Surrogate-model predictions

ML-predicted r2SCAN+rVV10 predicts that Pnma Na₂S₅(110) covered by P2₁/c LaTaO₄(100) has a separation work of 0.52 J/m2.

ML-predicted r2SCAN+rVV10 gives R3̄m Ti₈C₅(011̄2) covered by P6̄m2 NbN(101̄0) a separation work of 2.48 J/m2.

ML-predicted r2SCAN+rVV10 gives P3̄m1 Pr₂O₂S(011̄1) covered by Fm3̄m Pt(110) (remark: this method failed a lab check: work of separation) a separation work of 1.84 J/m2.

ML-predicted r2SCAN+rVV10 predicts that P4/nmm BiOF(001) covered by P2/c GdTaO₄(001) has a separation work of 1.26 J/m2.